Values estimated by a neural network:

We ran ML-r²SCAN on a (011) slab of Ir1 Nb1 O32 Sr16 Ti6 (No. 2) (from the bulk band edges) and found that its valence band maximum below the vacuum level is 3.25 eV.

We ran ML-r²SCAN+rVV10 with HSE06 band edges on cubic CsF(100) covered by rhombohedral Sb₂Te₃(0001) and found that its valence band offset of Sb₂Te₃ with respect to CsF is 2.43 eV.

We ran ML-r²SCAN+U+rVV10 on the (010) surface of Bi10Cu7O22 (Cmmm) and found that its valence band maximum below the vacuum level is 5.20 eV.

We ran an ML model of a dielectric-dependent hybrid + spin-orbit coupling on CaGeO3/NaSbO3 on SrTiO3(001) (remark: this method failed a lab check) and found that its conduction band offset of NaSbO₃ with respect to CaGeO₃ is -1.13 eV.

We ran ML-r²SCAN+U on Cr1 Fe1 O6 Sc2 (No. 41) (at T = 300 K) and found that its isotopically pure lattice thermal conductivity is 8.1 W m-1 K-1.

When NbC on Si(111) is calculated with ML-r²SCAN, the interfacial energy is 0.80 J m⁻².

We ran ML-GW (G0W0@r²SCAN) on Ba3 F24 Pb1 W4 (No. 218) and found that its predicted band gap is 3.88 eV.

We ran ML-r²SCAN on a (201̄) slab of N1 Rb1 (No. 12) and found that its E_surf is 0.11 J m⁻².

We ran ML-PBEsol on Co3 Mn3 Si2 (No. 18) and found that its bulk modulus B_0 is 233 GPa.

We ran ML-r²SCAN on a (100) slab of Al4 Ge1 S4 (No. 216) (from the bulk band edges) and found that its valence band maximum below the vacuum level is 6.32 eV.

When Ca4 Mo1 P1 (No. 12) is calculated with ML-r²SCAN, the predicted band gap is 0.00 eV.

We ran ML-r²SCAN on Rb2SiOS2 (C2/m) (remark: without LO-TO splitting) and found that its highest-frequency Γ mode without LO–TO splitting is 983 cm^-1.

When a pair of B_Ru and Ru_B antisite defects in B13 Ru2 (No. 166) (charge: 0) is calculated with ML-r²SCAN, the close anti-site pair energy is 3.14 eV.

When B2 In2 Rh6 Sn3 (No. 189) is calculated with ML-r²SCAN, the plasma energy ħω_p is 3.55 eV.

When Co_{Sn} in copper cadmium tin sulphide (Cu₂CdSnS₄) (No. 121) is calculated with ML-HSE06 (remark: further charges may be stable), the ε(+/0) − E_v is 0.01 eV.

We ran ML-r²SCAN on largely disordered La₃Ru/HfO₂ (remark: a learned potential made the glass) and found that its work of adhesion W_ad for rigid separation is 3.50 J m⁻².

We ran ML-r²SCAN+rVV10 on Ba1 Cu2 Sc2 Se5 (No. 1) and found that its predicted band gap is 0.73 eV.

When amorphous Hf80Zr20 oxide is calculated with ML-r²SCAN with HSE06's shift (remark: a learned potential made the glass; this method failed a lab check), the predicted Tauc bandgap E_g is 5.31 eV.

We ran ML-r²SCAN on C2 Fe1 Si2 (No. 160) and found that its predicted band gap is 0.00 eV.

When Bi12 La1 Rh4 (No. 204) is calculated with ML-r²SCAN, the bulk modulus B_0 is 82 GPa.

When a (103) slab of Nb6 V1 Zn1 (No. 139) is calculated with ML-r²SCAN, the WF is 3.93 eV.

When Sb_{Sn} in Mg1 O5 Sn2 (No. 63) is calculated with ML-HSE06 (remark: further charges may be stable), the ε(+/0) − E_v is 3.59 eV.

We ran ML-r²SCAN, quasi-harmonic to first order on Hf2Ti7NbGaC5Se4 (Pm) and found that its average linear CTE at 300 K (r2SCAN) is 7.9 ×10⁻⁶ K⁻¹.

We ran ML-HSE06 + spin-orbit coupling on InAsP (P fraction 0.625)/GaAsSb (Sb fraction 0.875) grown on AlP(001) (remark: this method failed a lab check) and found that its valence band offset of InAs₀.₃₇₅P₀.₆₂₅ with respect to GaAs₀.₁₂₅Sb₀.₈₇₅ is -1.06 eV.

We ran ML-r²SCAN on F6 In1 Sc1 (No. 148) and found that its optical permittivity ε_opt is 2.18.

When Lu3 O14 Pr1 Zr4 (No. 155) is calculated with ML-PBEsol (remark: 4f levels left out), the predicted band gap is 3.68 eV.

When a (110) slab of Rb2 Sn1 Te4 Zn1 (No. 121) is calculated with ML-r²SCAN+rVV10, the valence band maximum below the vacuum level is 3.23 eV.

We ran ML-r²SCAN on Ca2 O3 Sr1 (No. 71) and found that its directionally averaged lattice thermal conductivity κ_l at 300 K for a monoisotopic composition (Peierls–Boltzmann equation, r2SCAN) is 9.0 W m-1 K-1.

We ran ML-HSE06 on Br9 Rb1 Sr7 Te4 Zn1 (No. 65) and found that its predicted band gap is 2.75 eV.

When Fe6Ga2Ge (I4/mmm) is calculated with ML-r²SCAN, the shear modulus is 51 GPa.

We ran ML-r²SCAN+rVV10 with HSE06 band edges on cubic Ta(110) deposited on monoclinic As₂Te₃(001) (remark: this method failed a lab check) and found that its electron injection barrier is 0.10 eV.

When cubic CaTe(100) covered by cubic LiF(100) is calculated with ML-r²SCAN+rVV10 with HSE06 band edges, the valence band offset of LiF with respect to CaTe is -5.93 eV.